Surrogate-model predictions for possibly hypothetical materials.

[ML-r2SCAN+rVV10] PtAu2F6 (space group P21/c): electron effective mass m* = 1.89 m0
[ML-r²SCAN] Ra₂Ca₂P₂O (space group I4/mmm, No. 139): ε_∞ = 7.09
[ML-r²SCAN] Rh3Sb2 (space group P-6m2), neutral Rh vacancy, Rh-rich: formation enthalpy = 0.23 eV
[ML-r2SCAN+rVV10 with HSE06 band edges] Hf-terminated orthorhombic perovskite-structured SrHfO₃ (101) with a Mo (110) overlayer: electron injection barrier = 2.08 eV